Estimates for ideal, clean interfaces

We ran ML-predicted r2SCAN+rVV10 on a Fm3̄m Rh₂P(100)/R3m MoS₂(0001) junction (remark: this method failed a lab check: work of separation) and found that its work of separation per unit area is 2 J/m2.
When I4/mmm MoSi2(110) on Fm-3m Co2FeAl(111) is calculated with ML-predicted r2SCAN+rVV10, the work of separation per unit area is 4.1 J/m2.